Machine-learning estimates, not calculations

Mn on the Sr site paired with a missing Sr atom in tetragonal SrTiO3 was studied in estimated HSE06, where its binding energy (positive if they attract) (Mn_Sr(+1) + v_Sr(-2) → Mn_Sr–v_Sr(-1)) equals 0.17 eV.
Within ML-predicted HSE06, a single Y atom replacing Hf as a nearest neighbour of one Re atom in place of a host Hf atom in monoclinic HfO2 (remark: shallow levels aren't counted) is found to have an energy of the +2/+1 transition below the conduction band bottom of 3.6 eV.